# Surrogate-model predictions (not first-principles results)

Calculations on tin dissolved at low concentration in hexagonal Ti (P6_3/mmc, hexagonal) with ML-r²SCAN yield a solution enthalpy referenced to the pure solute element of -1.10 eV.